Estimates, from a fitted model

Columns: ML-estimated bulk modulus [GPa]; ML-estimated average volume per atom [Å³/atom]
HgS4Au2: 37.3, 21.9
Nb3C: 218, 14.89
InCe3SbTe3S6: 46.5, 26.7
Zn4P6N12O: 163, 11.27
Zn1.92Ti1.01Zr0.03O4: 162, 10.83
Al0.56In0.24Co6.32W0.88: 206, 11.78
Sc2Ca: 38.1, 30.2
CuCa2O6Se: 89, 12.76
BeGa2O4: 210, 9.24
LiCoVO4: 100, 10.55
ordered Na1.5Li0.5RhO3: 89, 10.66
MoCdF6: 18.1, 15.15
MnGeSe3 (space group R-3): 38.0, 23.6
Be4Se2O7(OH)2: 47.1, 10.43
PdCa2O4: 133, 12.34
TaPrLi4C2O10: 75, 11.00
Ga2Nb: 130, 16.36
SrC4O4: 41.5, 13.80
Al2Ge6Be3O18 (space group P6/mcc): 157, 12.10
Pt0.01Mn0.99B2: 171, 7.91
CeCd6As4P: 61, 24.0
B8S9 (space group P2/c): 31.8, 15.29
Zn1.78Mg0.22SiO4: 130, 12.42
Mg2Al2O5: 185, 9.50